# Approximate values from a learned model for possibly hypothetical materials

With an ML model of a dielectric-dependent hybrid + SOC, we obtain for β-Al0.25In0.25Ga1.5O3/β-Al0.75Ga1.25O3 on β-Ga2O3(001) (remark: this method failed a lab check) a conduction band offset of β-Al$_{0.75}$Ga$_{1.25}$O$_{3}$ with respect to β-Al$_{0.25}$In$_{0.25}$Ga$_{1.5}$O$_{3}$ of 0.62 eV. With an ML model of a dielectric-dependent hybrid + SOC, we obtain for LaGaO3/LaGa0.5Sc0.5O3 on PrScO3(001) (remark: this method failed a lab check) a conduction band offset of LaGa$_{0.5}$Sc$_{0.5}$O$_{3}$ with respect to LaGaO$_{3}$ of 1.07 eV. Calculations on β-AlIn0.5Ga0.5O3/β-Al0.75Ga1.25O3 on β-Al1.25In0.25Ga0.5O3(−201) with an ML model of a dielectric-dependent hybrid + SOC (remark: this method failed a lab check) yield a conduction band offset of β-Al$_{0.75}$Ga$_{1.25}$O$_{3}$ with respect to β-AlIn$_{0.5}$Ga$_{0.5}$O$_{3}$ of 0.34 eV. Calculations on the Ba$_{0.5}$Pb$_{0.5}$TiO$_{3}$/LaAl$_{0.25}$Y$_{0.75}$O$_{3}$ heterojunction, coherently strained to (001)-oriented LaAl$_{0.25}$In$_{0.75}$O$_{3}$ with an ML model of a dielectric-dependent hybrid + SOC (remark: this method failed a lab check) yield a conduction band offset of LaAl$_{0.25}$Y$_{0.75}$O$_{3}$ with respect to Ba$_{0.5}$Pb$_{0.5}$TiO$_{3}$ of 3.36 eV.